# Machine-learning estimates for known or invented materials

Within ML-hybrid DFT (HSE06), non-crystalline Al-doped SnO2 (23 cation % Al) (remark: a learned potential made the glass) is found to have a predicted electronic gap counting tail states of 3.59 eV.
Within ML-DFT (r2SCAN), non-crystalline Sc23Al18.1O53.6N5.3 (remark: a learned potential made the glass) is found to have a predicted electronic gap counting tail states of 3.45 eV.